{"formula": "AgYSe2", "sg": "P-3m1", "case": "As on Se's site", "xc": "ML-HSE06", "remark": "further charges may be stable", "transition level below conduction band (0/-1) [eV]": 1.7}
{"formula": "Sr3Tb2P4", "sg": "P1", "case": "C on P's site", "xc": "ML-r2SCAN+rVV10 with HSE06 band edges", "remark": "further charges may be stable; 4f levels left out", "transition level below conduction band (0/-1) [eV]": 0.7}
{"formula": "ordered Ge₀.₅Si₀.₅", "sg": "F4̄3m", "case": "Nb_Si", "xc": "ML-DD-RSH-CAM", "remark": "further charges may be stable", "transition level below conduction band (0/-1) [eV]": 0.3}
{"formula": "LaYTe₃ (lanthanum yttrium telluride)", "sg": "Cmcm", "case": "Cu_La", "xc": "ML-HSE06", "remark": "further charges may be stable", "transition level below conduction band (0/-1) [eV]": 0.5}
{"formula": "SrSiN₂", "sg": "P2₁/c", "case": "Sm_Sr", "xc": "ML-r2SCAN with HSE06 band edges", "remark": "further charges may be stable; 4f levels left out", "transition level below conduction band (0/-1) [eV]": 0.2}
{"formula": "Ba3Sc4O9", "sg": "R-3m", "case": "Al on Ba's site", "xc": "ML-r2SCAN with HSE06 band edges", "remark": "further charges may be stable", "transition level below conduction band (0/-1) [eV]": 0.7}
{"formula": "LiSiAsTe", "sg": "Pca21", "case": "As vacancy", "xc": "ML-DD-RSH-CAM", "remark": "further charges may be stable", "transition level below conduction band (0/-1) [eV]": 1.1}
{"formula": "BPS₄", "sg": "I222", "case": "N_S", "xc": "ML-r2SCAN+rVV10 with HSE06 band edges", "remark": "further charges may be stable", "transition level below conduction band (0/-1) [eV]": 2.0}
{"formula": "SrSi₂O₂N₂", "sg": "Pbcn", "case": "V_Sr", "xc": "ML-DD-RSH-CAM", "remark": "further charges may be stable", "transition level below conduction band (0/-1) [eV]": 4.7}
{"formula": "BeMgSn₂P₄ (beryllium magnesium tin phosphide)", "sg": "I4̄", "case": "V_P", "xc": "ML-HSE06", "remark": "further charges may be stable", "transition level below conduction band (0/-1) [eV]": 0.9}
{"formula": "Y₂O₂Se", "sg": "P3̄m1", "case": "V_O", "xc": "ML-DD-RSH-CAM", "remark": "further charges may be stable", "transition level below conduction band (0/-1) [eV]": 0.2}
{"formula": "RaNiO₂ (radium nickel oxide)", "sg": "Cmcm", "case": "N_O", "xc": "ML-r2SCAN with HSE06 band edges", "remark": "further charges may be stable", "transition level below conduction band (0/-1) [eV]": 1.2}
{"formula": "Ba3Sn2P4", "sg": "P21/c", "case": "Sb on P's site", "xc": "ML-HSE06", "remark": "further charges may be stable", "transition level below conduction band (0/-1) [eV]": 0.0}
{"formula": "BiGa₂S₄ (bismuth gallium sulfide)", "sg": "P4/nnc", "case": "N_S", "xc": "ML-r2SCAN with HSE06 band edges", "remark": "further charges may be stable", "transition level below conduction band (0/-1) [eV]": 2.5}
{"formula": "ordered ZrSe₀.₅S₁.₅", "sg": "C2/m", "case": "Sn_Se", "xc": "ML-r2SCAN+rVV10 with HSE06 band edges", "remark": "further charges may be stable", "transition level below conduction band (0/-1) [eV]": 0.2}
{"formula": "Zr₂N₂S", "sg": "P6₃/mmc", "case": "N_Zr", "xc": "ML-r2SCAN with HSE06 band edges", "remark": "further charges may be stable", "transition level below conduction band (0/-1) [eV]": 0.9}
{"formula": "ordered CdGe₀.₅Si₀.₅P₂", "sg": "I4̄", "case": "Pd_Si", "xc": "ML-r2SCAN with HSE06 band edges", "remark": "further charges may be stable", "transition level below conduction band (0/-1) [eV]": 1.1}
{"formula": "SrPb₅Cu₂S₇ (strontium lead copper sulfide)", "sg": "P1", "case": "Ni_Cu", "xc": "ML-r2SCAN with HSE06 band edges", "remark": "further charges may be stable", "transition level below conduction band (0/-1) [eV]": 0.2}
{"formula": "Ba₂NbN₃ (barium niobium nitride)", "sg": "Cmce", "case": "Ti_Nb", "xc": "ML-HSE06", "remark": "further charges may be stable", "transition level below conduction band (0/-1) [eV]": 2.3}
{"formula": "C₅H₉N₃S", "sg": "P1̄", "case": "V_S", "xc": "ML-r2SCAN with HSE06 band edges", "remark": "further charges may be stable", "transition level below conduction band (0/-1) [eV]": 0.5}
{"formula": "As₂Se₃O₉", "sg": "Pnma", "case": "N_O", "xc": "ML-HSE06", "remark": "further charges may be stable", "transition level below conduction band (0/-1) [eV]": 3.4}
{"formula": "Si3P4", "sg": "P-43m", "case": "Al on Si's site", "xc": "ML-r2SCAN with HSE06 band edges", "remark": "further charges may be stable", "transition level below conduction band (0/-1) [eV]": 0.9}
{"formula": "WSe₂ (tungsten selenide)", "sg": "P6₃/mmc", "case": "F_Se", "xc": "ML-r2SCAN+rVV10 with HSE06 band edges", "remark": "further charges may be stable", "transition level below conduction band (0/-1) [eV]": 0.1}
{"formula": "Mn₂BeSnS₄ (manganese beryllium tin sulfide)", "sg": "I4̄2m", "case": "V_Mn", "xc": "ML-DD-RSH-CAM", "remark": "further charges may be stable", "transition level below conduction band (0/-1) [eV]": 1.3}
{"formula": "Ba₅SrS₆ (barium strontium sulfide)", "sg": "C2/m", "case": "N_S", "xc": "ML-r2SCAN with HSE06 band edges", "remark": "further charges may be stable", "transition level below conduction band (0/-1) [eV]": 1.1}
{"formula": "MgHf₂O₅ (magnesium hafnium oxide)", "sg": "Cmcm", "case": "Nb_Hf", "xc": "ML-HSE06", "remark": "further charges may be stable", "transition level below conduction band (0/-1) [eV]": 1.2}
{"formula": "Cd2TeS", "sg": "Cm", "case": "N on Te's site", "xc": "ML-r2SCAN with HSE06 band edges", "remark": "further charges may be stable", "transition level below conduction band (0/-1) [eV]": 1.4}
{"formula": "SrBe₂N₂ (strontium beryllium nitride)", "sg": "I4/mcm", "case": "Al_Be", "xc": "ML-HSE06", "remark": "further charges may be stable", "transition level below conduction band (0/-1) [eV]": 0.0}
{"formula": "BaSO4", "sg": "Pnma", "case": "F on O's site", "xc": "ML-r2SCAN with HSE06 band edges", "remark": "further charges may be stable", "transition level below conduction band (0/-1) [eV]": 4.6}
{"formula": "K₃AsO₃S", "sg": "R3c", "case": "As_S", "xc": "ML-r2SCAN with HSE06 band edges", "remark": "further charges may be stable", "transition level below conduction band (0/-1) [eV]": 1.9}
{"formula": "Y₂O₂S", "sg": "P3̄m1", "case": "Br_S", "xc": "ML-HSE06", "remark": "further charges may be stable", "transition level below conduction band (0/-1) [eV]": 0.0}
{"formula": "MgZn7Te8", "sg": "F-43m", "case": "Pb on Te's site", "xc": "ML-HSE06", "remark": "further charges may be stable", "transition level below conduction band (0/-1) [eV]": 1.3}